Task: estimate the ML-r²SCAN result for amorphous As69La25Al6 oxide (remark: a learned potential made the glass).
Answer: ΔEf -2.38 eV atom⁻¹

Q: What does ML-r²SCAN+D3 give for a-Mg11Ge57As9Te23 (at.%) (remark: a learned potential made the glass)?
A: The ΔEf is -0.14 eV atom⁻¹.

Q: What does ML-r²SCAN+D3 give for a-Ge25As45N23Te7 (at.%) (remark: a learned potential made the glass)?
A: The ΔEf is -0.17 eV atom⁻¹.

Task: estimate the ML-r²SCAN result for a-Si0.72Mg0.28O1.13N0.4 (remark: a learned potential made the glass).
Answer: ΔEf -2.37 eV atom⁻¹

Q: What does ML-r²SCAN give for amorphous As62Y38 oxynitride with 23% N (remark: a learned potential made the glass)?
A: The ΔEf is -2.24 eV atom⁻¹.

Task: estimate the ML-r²SCAN+D3 result for a-Ge17As28Te43S12 (at.%) (remark: a learned potential made the glass).
Answer: ΔEf 0.04 eV atom⁻¹

Task: estimate the ML-r²SCAN+D3 result for a-Ge18As21Se8S53 (at.%) (remark: a learned potential made the glass).
Answer: ΔEf -0.16 eV atom⁻¹

Q: What does ML-r²SCAN+D3 give for a-As22Se78 (at.%) (remark: a learned potential made the glass)?
A: The ΔEf is 0.04 eV atom⁻¹.

Task: estimate the ML-r²SCAN result for a-(Y2O3)0.62(Al2O3)0.231(SiO2)0.148 (remark: a learned potential made the glass).
Answer: ΔEf -3.47 eV atom⁻¹

Task: estimate the ML-r²SCAN+D3 result for amorphous Ge13Se15S37Te35 (remark: a learned potential made the glass).
Answer: ΔEf -0.03 eV atom⁻¹

Q: What does ML-r²SCAN give for amorphous Ta82Se12Sr6 oxide (remark: a learned potential made the glass)?
A: The ΔEf is -2.74 eV atom⁻¹.

Q: What does ML-r²SCAN give for a-Si0.58Mg0.42O1.42N0.11 (remark: a learned potential made the glass)?
A: The ΔEf is -2.77 eV atom⁻¹.

Q: What does ML-r²SCAN give for a-Si0.74Ta0.26O1.47N0.44 (remark: a learned potential made the glass)?
A: The ΔEf is -2.39 eV atom⁻¹.

Task: estimate the ML-r²SCAN+D3 result for a-Ga9As17Te74 (at.%) (remark: a learned potential made the glass).
Answer: ΔEf 0.03 eV atom⁻¹

Task: estimate the ML-r²SCAN result for a-Si0.74Ta0.21Sc0.05O1.08N0.66 (remark: a learned potential made the glass).
Answer: ΔEf -2.13 eV atom⁻¹

Task: estimate the ML-r²SCAN result for a-Ga0.5Al0.5O1.23N0.18 (remark: a learned potential made the glass).
Answer: ΔEf -2.44 eV atom⁻¹

Task: estimate the ML-r²SCAN result for a-(MgO)0.611(Al2O3)0.159(Sc2O3)0.115(SiO2)0.115 (remark: a learned potential made the glass).
Answer: ΔEf -3.09 eV atom⁻¹

Task: estimate the ML-r²SCAN+D3 result for amorphous Ge37Ga24S39 (remark: a learned potential made the glass).
Answer: ΔEf -0.30 eV atom⁻¹

Task: estimate the ML-r²SCAN result for amorphous Ta52Al36La12 oxide (remark: a learned potential made the glass).
Answer: ΔEf -3.11 eV atom⁻¹

Q: What does ML-r²SCAN+D3 give for a-As39Sb16Se5S40 (at.%) (remark: a learned potential made the glass)?
A: The ΔEf is -0.05 eV atom⁻¹.

Q: What does ML-r²SCAN give for amorphous Si60Ta40 oxide (remark: a learned potential made the glass)?
A: The ΔEf is -2.92 eV atom⁻¹.

Q: What does ML-r²SCAN give for a-Y0.47Si0.32Ti0.21O1.22N0.36 (remark: a learned potential made the glass)?
A: The ΔEf is -2.91 eV atom⁻¹.

Task: estimate the ML-r²SCAN result for a-(SiO2)0.837(Ta2O5)0.163 (remark: a learned potential made the glass).
Answer: ΔEf -2.92 eV atom⁻¹

Q: What does ML-r²SCAN+D3 give for a-Ga12As59Te29 (at.%) (remark: a learned potential made the glass)?
A: The ΔEf is 0.00 eV atom⁻¹.